Surrogate-model predictions

Te on O's site next to interstitial Ni in cubic Y2O3 in Ia-3 was studied in ML-estimated HSE06 (remark: shallow levels aren't counted), where its (0/+) CTL above the VBM equals 3.12 eV. Within ML-estimated HSE06, a complex of Mg substituting for Ge and P substituting for O in α-quartz GeO2 in P3121 (remark: shallow levels aren't counted) is found to have a (−/+) CTL above the VBM of 3.63 eV. Within estimated HSE06, a complex of Sn substituting for Ge and a missing Si atom in zinc-blende SiGe in F-43m (chemically ordered alloy) (remark: shallow levels aren't counted) is found to have a (2−/−) CTL above the VBM of 0.81 eV. Within ML-predicted HSE06, Lu on Hf's site next to Sn on Hf's site in monoclinic HfO2 in P21/c (remark: shallow levels aren't counted) is found to have a (3−/−) CTL above the VBM of 4.73 eV. A complex of C substituting for N and La substituting for B in h-BN in P63/mmc was studied in surrogate HSE06 (remark: shallow levels aren't counted), where its (0/+) CTL above the VBM equals 2.11 eV. Within ML-estimated HSE06, a complex of Ru substituting for C and a Mn interstitial defect in 4H-SiC (remark: shallow levels aren't counted) is found to have a (0/+) CTL above the VBM of 2.06 eV. Within ML-predicted HSE06, a complex of Nb substituting for Zr and S substituting for O in monoclinic ZrO2 (remark: shallow levels aren't counted) is found to have a (−/0) CTL above the VBM of 4.28 eV. A complex of K substituting for Ga and a H interstitial defect in monoclinic Ga2O3 was studied in estimated HSE06 (remark: shallow levels aren't counted), where its (+/2+) CTL above the VBM equals 0.36 eV. Cl on O's site next to interstitial Li in α-Al2O3 in R-3c was studied in ML-estimated HSE06 (remark: shallow levels aren't counted), where its (0/2+) CTL above the VBM equals 6.92 eV. Within estimated HSE06, a complex of Be substituting for Zr and Ti substituting for Hf in HfZrO4 in Pc (chemically ordered alloy) (remark: shallow levels aren't counted) is found to have a (4−/3−) CTL above the VBM of 5.35 eV. A complex of Hf substituting for In and Mg substituting for Ga in InGaZnO4 in P2/m (chemically ordered alloy) was studied in estimated HSE06 (remark: shallow levels aren't counted), where its (0/+) CTL above the VBM equals 0.14 eV. Within surrogate HSE06, a complex of Ag substituting for Ga and a Co interstitial defect in GaN (remark: shallow levels aren't counted) is found to have a (−/0) CTL above the VBM of 2.24 eV. Within surrogate HSE06, As on O's site next to Sc on Zn's site in wurtzite ZnO in P63mc (remark: shallow levels aren't counted) is found to have a (+/2+) CTL above the VBM of 0.45 eV. A complex of N substituting for O and P substituting for Sc in cubic Sc2O3 was studied in ML-HSE06 (remark: shallow levels aren't counted), where its (−/+) CTL above the VBM equals 4.25 eV. A complex of a substitutional Ag atom and a substitutional Fe atom in Si was studied in estimated HSE06 (remark: shallow levels aren't counted), where its (−/0) CTL above the VBM equals 0.66 eV. Within estimated HSE06, a complex of Hf substituting for Al and W substituting for Al in AlN (remark: shallow levels aren't counted) is found to have a (−/0) CTL above the VBM of 4.75 eV.